Approximate values from a learned model (not simulated directly).

- Sc2InIO8 (space group No. 65): ML-QSGW predicted band gap 5.3 eV